Output of a DFT surrogate for possibly hypothetical materials (not simulated directly):

amorphous SiO$_2$/HfO$_2$ stack with an oxide layer whose cations are 75% gadolinium and 25% dysprosium | ML-r2SCAN meta-GGA (remark: a learned potential made the glass; this method failed a lab check; the HfO2 is largely crystalline) | threshold voltage shift: -0.433 V